Surrogate-model predictions

rutile (TiO₂), Li-vacancy pair (Liᵢ–V_O)
functional: surrogate hybrid DFT (HSE06)
remark: shallow levels aren't counted
(3+/1+) level relative to the valence band maximum: 3.03 eV

InP, Mo-Cd pair (Mo_In–Cd_In)
functional: ML-estimated hybrid DFT (HSE06)
remark: shallow levels aren't counted
(2+/1+) level relative to the valence band maximum: 0.45 eV

alpha-quartz SiO₂, P-Be pair (P_O–Be_Si)
functional: ML-estimated hybrid DFT (HSE06)
E_bind (Be_Si⁰ + P_O²⁺ -> (Be_Si–P_O)²⁺, positive = bound): 6.81 eV

ZnO, vacancy-Y pair (V_O–Y_Zn)
functional: ML-hybrid DFT (HSE06)
E_bind (Y_Zn¹⁺ + V_O²⁺ -> (Y_Zn–V_O)³⁺, positive = bound): -1.09 eV

monoclinic HfO₂ (P2₁/c), diffusion of the Fe_Hf-V_Hf complex, q = 0
functional: surrogate hybrid DFT (HSE06)
migration barrier: 3.24 eV

monoclinic ZrO₂ (P2₁/c), Cu-Si pair (Cuᵢ–Si_Zr)
functional: surrogate hybrid DFT (HSE06)
remark: shallow levels aren't counted
(2+/1+) level relative to the valence band maximum: 2.5 eV

bixbyite Y2O3 (#206), diffusion of Y-site Mn via Y vacancies, 2- charge state
functional: ML-estimated hybrid DFT (HSE06)
migration barrier: 2.55 eV

Rh (Fm-3m), Cd migration by the vacancy mechanism, fcc, on Rh's site, paired with a vacancy of Rh
functional: ML-predicted DFT (r2SCAN)
migration barrier: 1.9 eV